Output of a DFT surrogate for real and hypothetical materials (not simulated directly):

Calculations on Sc₂Ge₃TeS₁₄ [P4₁] with ML-DFT-HSE06 yield a predicted band gap of 2.36 eV.

With ML-r²SCAN+rVV10, we obtain for the interface between Al (111) and Mo₂C (101) (remark: this method failed a lab check) a work of separation of 3.42 J/m².

Calculations on the dilute limit of Mg doping in fcc copper with ML-DFT-r2SCAN yield a heat of solution from its element of 0.07 eV.

With an ML model of a dielectric-dependent hybrid with spin–orbit coupling, we obtain for a KNb₀.₅Sb₀.₅O₃/SrSnO₃ heterostructure (substrate: PrScO₃(001)) (remark: this method failed a lab check) a hole barrier from the first layer into the second of 0.32 eV.

Calculations on ordered MgTa₀.₇₅Nb₀.₂₅ [P6₁22] with ML-DFT-r2SCAN yield a resistivity at 300 K of 47 μΩ cm.

With ML-r²SCAN+rVV10, we obtain for Pt2CoO6 [C2/m] a hole mass of 2.75 m_e.

With ML-r²SCAN+rVV10, we obtain for Ag₂FeGeTe₄ [I4̄2m] a hole mass of 0.82 m_e.

Calculations on amorphous Si96Sr4 oxynitride with 25% N with ML-DFT-HSE06 (remark: a learned potential made the glass) yield a predicted gap with tail states of 4.61 eV.

With ML-r²SCAN+rVV10, we obtain for amorphous AlSiYON (19.3 at.% Al, 16.9 at.% Si, 4 at.% Y, 41.9 at.% O and 17.9 at.% N) (remark: a learned potential made the glass) a density of 3.20 g/cm³.

With an ML model of the study of adsorption in HSE06 (starting from r²SCAN's structures), we obtain for the (21-30) surface of Mg3Ir [P63/mmc] an adsorption energy of F by HSE06 of -2.08 eV.

With ML-r²SCAN+rVV10, we obtain for trigonal SiO₂ (101̄0) covered by MgCu2-type ZrW₂ (111) (remark: this method failed a lab check) a work of separation of 4.09 J/m².

With ML-DFT-HSE06, we obtain for LiCuPd2Se4 [C2] a predicted band gap of 0.41 eV.

With ML-r²SCAN+rVV10, we obtain for Cs₂Nb₃ReSeI₆Cl₇ [P3m1] a hole mass of 7.8 m_e.

With ML-DFT-r2SCAN, we obtain for barium metaniobate [Cmcm] (remark: without LO-TO splitting) a highest zone-center phonon of 892 cm-1.

With ML-r²SCAN+rVV10, we obtain for bilayer GeAs2 (remark: this method failed a lab check) a work of separation of 0.319 J/m².

Calculations on amorphous SiO2/HfO2 with an oxide layer of 50% Nb and 50% Y with ML-DFT-r2SCAN (remark: a learned potential made the glass; this method failed a lab check; the HfO2 is largely crystalline) yield a threshold shift of -0.198 V.

With ML-DFT-r2SCAN, we obtain for Ti₂SnP [Cmmm] a predicted band gap of 0.00 eV.

Calculations on amorphous aluminum zirconium boron oxide (Zr/(Al+Zr+B) = 0.25, B/(Al+Zr+B) = 0.15) with ML-DFT-r2SCAN (remark: a learned potential made the glass) yield a static dielectric constant of 11.3.

Calculations on the Ta₄Pt₃S₁₆ (100) surface [C2/m] with ML-r²SCAN+rVV10 yield a work function of 5.76 eV.

With ML-HSE06 with spin–orbit coupling, we obtain for an In₀.₃₁₂₅Ga₀.₆₈₇₅As₀.₂₅P₀.₇₅/Zn₀.₄₃₇₅Cd₀.₃₁₂₅Mg₀.₂₅Se₀.₅₆₂₅Te₀.₄₃₇₅ heterostructure (substrate: GaAs(110)) (remark: this method failed a lab check) an electron barrier from the first layer into the second of -0.04 eV.

With ML-r²SCAN with HSE06's shift, we obtain for amorphous silicon aluminum lanthanum titanium oxide (Al/(Si+Al+La+Ti) = 0.16, La/(Si+Al+La+Ti) = 0.11, Ti/(Si+Al+La+Ti) = 0.06) (remark: a learned potential made the glass; this method failed a lab check) a predicted Tauc gap of 5.02 eV.

Calculations on BaV2O6 [P-1] with ML-DFT-r2SCAN yield an electron effective mass of 7.0 m_e.

With ML-DFT-HSE06, we obtain for BaMnO₂Se [Cmcm] a predicted band gap of 1.41 eV.

Calculations on SmAgUO5 [Cc] with ML-DFT-r2SCAN (remark: without LO-TO splitting) yield a highest zone-center phonon of 745 cm-1.

Calculations on Al_K in K₂AgAlAs₂ [Ibam] (growth conditions giving the lowest defect formation energy) with ML-r²SCAN+rVV10 with HSE06 band edges (remark: further charges may be stable) yield a formation energy with Fermi level in mid gap of 2.63 eV.

With ML-DFT-r2SCAN, we obtain for amorphous silicon tantalum titanium oxide (Ta/(Si+Ta+Ti) = 0.23, Ti/(Si+Ta+Ti) = 0.07) (remark: a learned potential made the glass) a formation energy of -2.94 eV/atom.

Calculations on Ba vacancy hopping in Ba₃ZnO₄ [Cm] (ion charge: 2, path: the easiest) with ML-HSE06 on a learned potential's paths yield a migration barrier of 0.93 eV.

With ML-r²SCAN+rVV10, we obtain for 2L-PdAsSe (remark: this method failed a lab check) a work of separation of 0.461 J/m².

With ML-DFT-r2SCAN, we obtain for the (001) surface of Ta2IrRh5 [P4/mmm] a surface energy of 2.91 J/m2.

With ML-DFT-r2SCAN, we obtain for La₉Ga₆Ni₂₂RhAu₂ [Cmc2₁] a shear modulus of 39.1 GPa.

Calculations on V_Ag (q = 0) in Ag₂AuZn₇ [Immm] (Ag-rich) with ML-DFT-r2SCAN yield a formation energy of 0.46 eV.

With ML-HSE06 with spin–orbit coupling, we obtain for Al0.1875Ga0.8125P/Al0.625Ga0.375As on GaAs0.9375Sb0.0625(001) (remark: this method failed a lab check) an electron barrier from the first layer into the second of 0.35 eV.